a-Si₀.₆₇Sc₀.₂₂Mg₀.₁₁O₁.₃₁₇N₀.₃₀₉ was studied in ML-DFT-r2SCAN (remark: a learned potential made the glass), where its energy of formation per atom equals -2.68 eV per atom.
Within ML-r2SCAN+D3, a-Si₁₀As₃₂Te₅₈ (remark: a learned potential made the glass) is found to have an energy of formation per atom of 0.09 eV per atom.
Within ML-DFT-r2SCAN, Sc2Zn3 (Cmcm) is found to have an estimated band-gap energy of 0.00 eV.
Within ML-r2SCANh, PbZnO₃ (R3c, No. 161) is found to have an estimated band-gap energy of 1.19 eV.
Within ML-HSE06 + spin-orbit coupling, Ge₀.₅₃₁₂₅Si₀.₄₆₈₇₅/Sn₀.₀₆₂₅Si₀.₉₃₇₅, strained to Ge (001) (remark: this method failed a lab check) is found to have a conduction band lineup (Si₀.₉₃₇₅Sn₀.₀₆₂₅ measured from Si₀.₄₆₈₇₅Ge₀.₅₃₁₂₅) of -0.33 eV.
Within ML-DFT-r2SCAN, the a-ZrO₂–crystalline W₃Cd interface, with 4.5 interfacial O atoms per nm² (remark: a learned potential made the glass; this method failed a lab check) is found to have an effective workfunction Φ_eff of 4.20 eV.
Ca₁₅Zn₄BeO₂₀ (P1, No. 1) was studied in ML-r2SCANh, where its high-frequency dielectric constant ε∞ equals 3.45.
Within ML-r2SCAN+D3, a-Si₁₉As₂₀Sb₁₉Te₄₂ (remark: a learned potential made the glass) is found to have an estimated band gap excluding tail states of 1.15 eV.
LiBe2(CN2)I3 (Fd-3m) was studied in ML-DFT-r2SCAN, where its conduction-band effective mass equals 1.08 m₀.
Within ML-DFT-r2SCAN, amorphous Co₅₃Fe₂₇Zr₃B₁₇ alloy (remark: a learned potential made the glass) is found to have a density ρ of 8.02 g cm⁻³.
amorphous In85Si10Ag5 oxide was studied in ML-r2SCAN+rVV10 (remark: a learned potential made the glass), where its tensile modulus equals 101 GPa.
Within ML-r2SCAN with HSE06 band edges, an Al interstitial in aluminium orthophosphate (I4₁/amd, No. 141) (in the growth environment that most promotes this defect) (remark: further charges may be stable) is found to have a defect formation enthalpy with the Fermi energy at midgap of 5.99 eV.